Machine-learning estimates, not calculations

formula, symmetry, system, method, remark, result
monoclinic ZrO2, -, As_Zr-Zr_O complex, estimated HSE06, -, binding energy (positive if they attract) (between neutral defects) 4.23 eV
BN, F-43m, Li on B's site next to Mo on B's site, ML-HSE06, shallow levels aren't counted, +1/0 ionization level above the VBM 1.9 eV